Estimates, from a fitted model

For each compound: ML-estimated elastic constant C11 [gigapascals]; ML-estimated formation enthalpy [eV/atom]; ML-estimated thermal conductivity k [W/mK]; ML-estimated bulk modulus [gigapascals]; ML-estimated highest Γ-point phonon frequency [cm^-1]
MgLiF3: 144 -3.63 6.8 90 540
Mn2.43Fe0.47Ca0.12Al1.98Pb0.06Si2.94O12: 302 -2.91 4.10 180 1000
LiHSO4: 45.7 -1.72 1.52 25 2200
Pt12Yb17: 123 -1.02 10.1 80 150
V0.8Cr0.2: 248 -0.03 32.8 170 280
Cd0.98Au0.02: 98 -0.02 83 49 120
PIr4: 511 -0.17 21.0 310 380
Sc5Nd2F21: 191 -4.28 3.83 67 590
VAlO4: 253 -2.80 4.45 120 1000
Ga3ClF12: 64 -2.37 2.33 34 760
Fe0.49Mn0.51 (Fm-3m, cubic): 192 -0.03 27.4 140 250
SnCd2: 67 -0.01 37.8 46 110
Ti0.2Co0.8: 243 -0.22 23.4 190 310
BaKF3: 77 -3.67 2.42 40 300
Al0.76Au0.04Co6.32W0.88: 282 -0.09 19.0 210 310
Y2Pb8Co: 76 -0.28 12.5 52 160
GaAs0.9O0.1: 113 -0.49 7.4 77 380
NbVCr: 306 -0.04 33.2 210 360
PdCoCr: 228 -0.01 25.1 170 260
MgCF6: 37.1 -2.81 4.24 15 1100
Mn2Cs3Br7: 27.1 -1.71 0.63 14 200
Tl2RbF7: 85 -2.12 1.19 45 480
Pb0.9Ag0.1Se: 88 -0.47 0.57 49 120
HgRbCl3: 45.0 -1.41 0.84 26 260
NiCrSb: 174 -0.20 15.1 110 260
Sr0.2Ca0.8F2: 148 -4.24 4.26 79 370
NiFeScSbO6: 301 -2.15 5.1 180 720
CoMg3Sr3Sb8O27: 216 -2.15 3.37 120 820
Ru0.53Ir0.47S1.92: 297 -0.60 13.1 180 460
NaBaF3: 101 -3.71 2.69 55 340
EuTi0.83Nb0.17O3: 302 -3.42 2.74 170 670
PrV2Cl3O17: 60 -1.09 1.80 28 1300